Surrogate-model predictions

According to ML-estimated HSE06, S on the O sublattice with the Ga_Al substitutional defect as its nearest neighbour in θ-Al2O3 has a fixed-charge binding energy (q = +3) of 0.13 eV.
According to estimated HSE06, Ca on the Hf site beside C on the O site in polar orthorhombic HfO2 (remark: shallow levels aren't counted) has a ε(-3/-4) − E_V of 3.8 eV.
According to surrogate HSE06, the In_Ga substitutional defect with the Be_Ga substitutional defect as its nearest neighbour in zinc-blende GaAs [F-43m] has a binding energy of the neutral pair of 0.02 eV.
According to estimated HSE06, Ag on the Ga site next to a Zn atom occupying a Ga site in β-Ga2O3 (remark: shallow levels aren't counted) has a 0/-1 charge-state transition energy above the VBM of 1.24 eV.
According to surrogate HSE06, O at an interstitial site with F substituting for O as its nearest neighbour in monoclinic ZrO2 has a binding energy (positive if they attract) (F_O(+1) + O_i(+1) → F_O–O_i(+2)) of -0.15 eV.
According to ML-predicted HSE06, a nearest-neighbor pair of Zn replacing an Al atom and Zn on the Al site in wurtzite AlN (remark: shallow levels aren't counted) has a thermodynamic -1/-2 level above the valence band of 1.76 eV.
According to ML-predicted HSE06, the nearest-neighbour configuration of the Sb_Si substitutional defect and N occupying one O site in quartz (SiO2) [P3221] has a complex binding energy with E_F at the conduction band's bottom of -0.45 eV.
According to ML-estimated HSE06, substitutional N on the O site as a nearest neighbour of one Si atom in place of a host La atom in rhombohedral LaAlO3 [R-3c] (remark: shallow levels aren't counted) has a +6/+5 level below the conduction band minimum of 5.28 eV.
According to ML-estimated r2SCAN, interstitial As, q = +3 in Hf0.5Zr0.5O2 in hafnia's polar orthorhombic form, with Hf and Zr in alternate (001) planes has an energy barrier for diffusion (excluding formation) of 2.05 eV.
At the estimated HSE06 level, one S atom in place of a host O atom next to a vacancy left by a missing Ge atom in tetragonal GeO2 shows an energy lowering upon pairing, S_O(0) + v_Ge(-2) → S_O–v_Ge(-2) of 3.29 eV.
According to ML-estimated HSE06, the Nb_Zn substitutional defect next to Al substituting for Zn in wurtzite ZnO [P63mc] has a neutral complex dissociation energy of -0.5 eV.
According to ML-estimated r2SCAN, the +1 state of mobile interstitial W in InGaZnO4 (ordered crystalline) has a migration barrier of 1 eV.
At the ML-predicted HSE06 level, an extra, interstitial Ge atom paired with a Ge_i interstitial in diamond-cubic Ge [Fd-3m] (remark: shallow levels aren't counted) shows an energy of the +2/0 transition above the valence band top of 0.22 eV.
At the estimated HSE06 level, a La_Mo substitution paired with a Mo_i interstitial in bulk 2H-MoS2 (remark: shallow levels aren't counted) shows a transition level below conduction band (+1/0) of 0.12 eV.
According to ML-predicted HSE06, interstitial O with S on the Ge sublattice as its nearest neighbour in zinc-blende SiGe (an ordered alloy) has a E_B (neutral) of 0.71 eV.
According to ML-predicted HSE06, Li on Ga's site next to Sn on Ga's site in wurtzite GaN has a fixed-charge binding energy (q = +1) of 0.26 eV.
At the surrogate HSE06 level, F on C's site next to Pt on Si's site in 4H-SiC shows a binding energy (positive if they attract) (F_C(0) + Pt_Si(-2) → F_C–Pt_Si(-2)) of 3.16 eV.
According to ML-HSE06, substitutional selenium on the nitrogen sublattice beside carbon at a nitrogen site in β-Si3N4 has a pair binding energy for a Fermi level at the conduction band's bottom of -0.24 eV.
At the ML-estimated HSE06 level, a complex of an extra, interstitial F atom and an In_i interstitial in cubic In2O3 shows a binding energy with pair and constituents neutral of 2.87 eV.
At the ML-predicted HSE06 level, a single Li atom replacing Sn paired with Ta on the Sn sublattice at nearest-neighbour distance in rutile SnO2 shows a pair binding energy (Li_Sn(-2) + Ta_Sn(+1) → Li_Sn–Ta_Sn(-1)) of 1.6 eV.
According to ML-estimated r2SCAN, F_O bound to a nearest-neighbour O vacancy carrying total charge +1 in TiO2 [P42/mnm] (rutile) has a migration enthalpy of 1.74 eV.
At the ML-estimated HSE06 level, a complex of a Cu_La substitution and Ge substituting for La in hexagonal La2O3 [P-3m1] shows a binding energy (positive if they attract) (Cu_La(-1) + Ge_La(+1) → Cu_La–Ge_La(0)) of 0.59 eV.
At the ML-HSE06 level, diffusing Re interstitials in charge state +1 in bulk hexagonal BN shows a rate-limiting migration barrier of 0.55 eV.
According to estimated HSE06, Ge occupying one Be site immediately neighbouring the Sr_Be substitutional defect in alpha-BeO (remark: shallow levels aren't counted) has a thermodynamic -2/-4 level above the valence band of 9.29 eV.
At the ML-estimated HSE06 level, Al on Sc's site next to P on Sc's site in cubic Sc2O3 (remark: shallow levels aren't counted) shows a 0/-2 charge-state transition energy above the VBM of 4.84 eV.
At the surrogate HSE06 level, a single Be atom replacing Ga and Cu at a site normally held by Ga side by side in zinc-blende GaP shows a complex binding energy with E_F at the valence band's top of 0.17 eV.
At the estimated r2SCAN level, Ge(i) carrying total charge +4 in zinc-blende CdTe shows a migration enthalpy of 1.26 eV.
According to ML-estimated HSE06, the 0 state of vacancy-mediated Bi_C (V_C partner) in C [Fd-3m] (diamond-cubic) has a migration energy of 10.94 eV.
At the ML-HSE06 level, a complex of a Cl_F substitution and yttrium on the calcium site in fluorite CaF2 shows a binding energy of the complex formed via Cl_F(0) + Y_Ca(+1) → Cl_F–Y_Ca(+1) of 0.24 eV.
At the ML-estimated HSE06 level, substitutional tin on the cerium sublattice beside nitrogen substituting for oxygen in ceria (CeO2) [Fm-3m] shows a binding energy (positive if they attract) (N_O(+5) + Sn_Ce(0) → N_O–Sn_Ce(+5)) of 1.11 eV.
At the ML-predicted HSE06 level, the Be_Mg-O_Mg pair in rock-salt MgO shows a binding energy of the 0 complex of 1.05 eV.
At the ML-estimated HSE06 level, N(i)(0) in Cu2O [Pn-3m] (cuprite) shows a migration barrier of 1.07 eV.